Estimates for ideal, clean interfaces

{"compound": "Mo(111) [Im-3m] with a VB2(10-11) [P6/mmm] overlayer", "method": "surrogate r2SCAN+rVV10", "separation work [J/m²]": 4}
{"compound": "Ca4As2O(001) [I4/mmm] with a SnF3(100) [Fm-3m] overlayer", "method": "surrogate r2SCAN+rVV10", "separation work [J/m²]": 1.6}